## cubic AgBa2 (Fm-3m, no. 225)
ML-r²SCAN results
stiffness coefficient c11: 24 GPa

## hexagonal Sc2Ru3Si (P6_3/mmc, no. 194)
ML-r²SCAN results
real part ε_1 of the complex permittivity for 633 nm light: -3

## CaSc2Si2 (P4/mbm)
ML-r²SCAN results
imaginary part of the dielectric function at 633 nm: 18

## P-3m1 La2O2S(01-11) on Fm-3m SnF3(111)
ML-r2SCAN+rVV10 results
interface dipole: -0.8 eV

## cubic lead telluride (100)/monoclinic arsenic telluride (100) stack
ML-r2SCAN+rVV10 results
interface dipole: 0.1 eV

## monoclinic Sm2Si4CN6 (P2_1/c, no. 14)
ML-r2SCAN shifted to the HSE06 gap results
birefringence at a wavelength of 589 nm: 0.04

## Ti4SnSiC2 (P-6m2)
ML-r²SCAN results
minimum principal-axis bare plasma energy ħω_p,min: 2.7 eV

## cubic SInGe (F-43m, no. 216)
ML-r²SCAN results
633 nm reflectance: 33 %